| Crystal | Symmetry | Case | Theory | Remark | Result |
|---|---|---|---|---|---|
| bilayer HfTiS4 | - | - | ML-r2SCAN+rVV10 | this method failed a lab check | W_sep 0.29 J m-2 |
| rhombohedral Bi₃AsSe₆ | R3m | - | ML-r2SCAN+D4 | - | predicted Eg 0.6 eV |
| tetragonal WNi₁₄Ga | P4/mmm | (001) surface | ML-DFT-r2SCAN | - | vacuum work function 4.6 eV |
| Ca3PtAu3 | C2/m | - | ML-DFT-r2SCAN | - | predicted Eg 0.0 eV |